# Surrogate-model predictions (not first-principles results)

[ML-DFT-r2SCAN] BaCa10LaMg8 in Immm: mean sound speed = 2.80 km/s
[ML-DFT-r2SCAN] ScTiTa₂B₈ in Cmmm: volume = 9.18 Å³/atom
[ML-DFT-r2SCAN] SrAlGa₃O₇ in Cmme: birefringence = 0.033
[ML-DFT-HSE06] PbPa2Se6 in P-31m: birefringence = 0.193
[ML-DFT-r2SCAN] Ti₃Ir₂Mg in Cmmm (remark: probably metallic, and in good metals electrons carry most of the heat): minimum lattice thermal conductivity = 0.93 W/(m K)
[ML-DFT-r2SCAN] Ti₆PtSb₂ in P6̄2m: resistivity times mean free path along worst axis = 56 ×10⁻¹⁶ Ω m²
[ML-DFT-r2SCAN] Ge₄NiP in P4/mcc: interband ε2 (1.5 eV) = 33.0
[ML-DFT-r2SCAN] Ca₂LaSc₃Zn₆Ga₃ in R3m: reflectance (650 nm) = 56.5 %
[ML-r2SCAN+rVV10] KEu₂Br₆ in P3̄1m: spin polarisation of current = 100 %
[ML-DFT-r2SCAN] Sc₅AlPb₃ in Pm3̄m: bulk over shear modulus = 1.72
[ML-DFT-r2SCAN] Dy3Tl5 in Pmmn: states at Fermi level = 0.471 per eV per atom
[ML-r2SCAN+rVV10 shifted to the HSE06 gap] K2PbBr4 in Pbam: Abbe number = 21.1
[ML-DFT-r2SCAN] NiAuCu in P4/nmm (remark: probably metallic, and in good metals electrons carry most of the heat): minimum lattice thermal conductivity = 0.758 W/(m K)
[ML-DFT-r2SCAN] Y₂Sc₃ in R3̄m: lowest plasma frequency = 1.56 eV
[ML-DFT-r2SCAN] Co₃Pd₄ in R3̄m: volume = 13.4 Å³/atom
[ML-DFT-r2SCAN] NbNi₄Rh in F4̄3m: formation energy with spin-orbit coupling = -0.26 eV/atom
[ML-DFT-r2SCAN] Mo₅MnSi₂ in I4/mcm: size of the spin polarisation at Fermi level = 0.5 %
[ML-r2SCAN+U] V₆ZnCu₂Pb₃O₈ in P3̄: largest spin moment within a sphere = 1.73 μB
[ML-DFT-r2SCAN] Zr₁₂Mn₂FeSi₄Ru₂ in Pm: elastic constant (C11) = 206 GPa
[ML-r2SCAN+rVV10] MnTaS₄ in P3̄m1: spin polarisation of current = 58 %
[ML-DFT-r2SCAN] BaMg2Al2In2 in Immm: reflectance (650 nm) = 63.6 %
[ML-r2SCAN shifted to the HSE06 gap] Re₃Ag₉TeSe₂O₁₂ in P1̄: direct absorption at 589 nm = 2.3 per μm
[ML-r2SCAN + SOC] Na2LiLa2HS9 in P1: valence spin splitting coefficient α = 0.0619 eV Å
[ML-DFT-r2SCAN] Mg₈ZnGa₂ in C2/m: elastic constant (C12) = 30 GPa